| formula | symmetry | system | functional | remark | transition level ε(+/0) measured from the VBM [eV] |
|---|---|---|---|---|---|
| Sc$_2$CdO$_4$ | Cmcm | vacant Cd site (Va$_{\mathrm{Cd}}$) | ML-r2SCAN with HSE06 band edges | further charges may be stable | 0.76 |
| C$_{10}$H$_{12}$O$_3$N$_2$ | C2/m | vacant H site (Va$_{\mathrm{H}}$) | ML-r2SCAN with HSE06 band edges | further charges may be stable | 0.93 |
| GaZn$_2$O$_2$N | Cmc2$_1$ | H at an interstitial site (H$_{\mathrm{i}}$) | ML-r2SCAN with HSE06 band edges | further charges may be stable | 2.64 |
| MgBaO$_2$ | Cmcm | Al incorporated on the Mg sublattice (Al$_{\mathrm{Mg}}$) | ML-r2SCAN with HSE06 band edges | further charges may be stable | 4.64 |
| Ga$_4$GeO$_8$ | C2/m | N incorporated on the O sublattice (N$_{\mathrm{O}}$) | ML-HSE06 hybrid DFT | further charges may be stable | 0.75 |
| zincblende magnesium telluride | - | Fe incorporated on the Mg sublattice (Fe$_{\mathrm{Mg}}$) | ML-r2SCAN+rVV10 with HSE06 band edges | further charges may be stable | 0.73 |
| TaTl$_3$O$_4$ | Imm2 | antisite Tl on the O sublattice (Tl$_{\mathrm{O}}$) | ML-HSE06 hybrid DFT | further charges may be stable | 2.38 |
| In$_4$HgP$_4$S | R3m | H at an interstitial site (H$_{\mathrm{i}}$) | ML-r2SCAN+rVV10 with HSE06 band edges | further charges may be stable | 1.14 |
| SmVO4 | Cmcm | V on Sm's site | ML-r2SCAN with HSE06 band edges | further charges may be stable; 4f levels left out | 2.68 |
| scandium oxyfluoride (ScOF) | Pmmn | Sc self-interstitial (Sc$_{\mathrm{i}}$) | ML-r2SCAN+rVV10 with HSE06 band edges | further charges may be stable | 5.77 |
| Al$_2$Ga$_2$As$_2$O$_9$ | Pbam | Si incorporated on the Ga sublattice (Si$_{\mathrm{Ga}}$) | ML-r2SCAN with HSE06 band edges | further charges may be stable | 3.49 |
| NbLi$_4$KO$_5$ | P-1 | W incorporated on the Nb sublattice (W$_{\mathrm{Nb}}$) | ML-r2SCAN with HSE06 band edges | further charges may be stable | 3.99 |
| Zn2SnO4 | Imma | C on O's site | ML-r2SCAN with HSE06 band edges | further charges may be stable | 1.81 |
| Ga$_2$Al$_2$SbAsP$_2$ | P-1 | antisite As on the Al sublattice (As$_{\mathrm{Al}}$) | ML-r2SCAN+rVV10 with HSE06 band edges | further charges may be stable | 0.78 |
| BaSrAlTaO6 | P4/nmm | S on O's site | ML-r2SCAN with HSE06 band edges | further charges may be stable | 1.19 |
| Sn$_2$CaF$_6$ | P-1 | Tb incorporated on the Ca sublattice (Tb$_{\mathrm{Ca}}$) | ML-r2SCAN+rVV10 with HSE06 band edges | further charges may be stable; 4f levels left out | 3.29 |